Estimates for ideal, clean interfaces

crystal & method & remark & result \\
\hline
Im-3m Li(100) on Pm-3m YPt3(110) & surrogate r2SCAN+rVV10 & - & separation work 3.51 J m-2 \\
hexagonal Zr(10-10) with a tetragonal Hf$_2$Si(001) overlayer & surrogate r2SCAN+rVV10 & - & separation work 3.6 J m-2 \\
hexagonal Ti$_2$InN(0001) with a hexagonal Tc(0001) overlayer & surrogate r2SCAN+rVV10 & - & separation work 5.33 J m-2 \\
Li(110) bonded to BaO-terminated BaTiO$_3$(001) & surrogate r2SCAN+rVV10 & this method failed a lab check: a work of adhesion's change between two substrates & ideal work of separation (W$_{sep}$) 0.52 J m-2 \\